Estimated by a model fitted to DFT

Se(i), q = +2 in LiTaO3 (rhombohedral) was studied in surrogate HSE06, where its energy barrier for diffusion (excluding formation) equals 1.67 eV.
Within ML-estimated DFT (r2SCAN), diffusion of interstitial vanadium in zinc oxide (ZnO) (neutral charge state) is found to have a migration barrier of 0.93 eV.
Interstitial Al in charge state -1 in orthorhombic Si2N2O was studied in surrogate r2SCAN, where its migration barrier equals 1.34 eV.
O substituting N and migrating via a N vacancy in the 0 charge state in wurtzite AlN was studied in ML-estimated r2SCAN, where its migration barrier equals 4.9 eV.